Estimated by a model fitted to DFT

formula, theory, remark, work of separation W_sep [J/m²]
C2/c Ta2O5(110) on P41212 SiO2(001), surrogate r2SCAN+rVV10, -, 2.04
cubic TiIr3(100) on a tetragonal CaHCl(001) substrate, surrogate r2SCAN+rVV10, this method failed a lab check: work of separation, 0.89
cubic ZrMo2(110) on a hexagonal AlN(11-20) substrate, surrogate r2SCAN+rVV10, this method failed a lab check: work of separation, 2.67
cubic Mg3NF3(100) on an orthorhombic SiSe2(010) substrate, surrogate r2SCAN+rVV10, -, 0.35
cubic Cu(111) on a tetragonal SrGa4(103) substrate, surrogate r2SCAN+rVV10, -, 2.19
monoclinic Cu6Sn5(001) on a cubic HoTl(110) substrate, surrogate r2SCAN+rVV10, -, 2.25
Pm-3m YbHg(110) on Cmc21 Zn2PN3(100), surrogate r2SCAN+rVV10, this method failed a lab check: work of separation, 1.58
tetragonal FePt(101) on a cubic CaTe(100) substrate, surrogate r2SCAN+rVV10, this method failed a lab check: work of separation, 1.23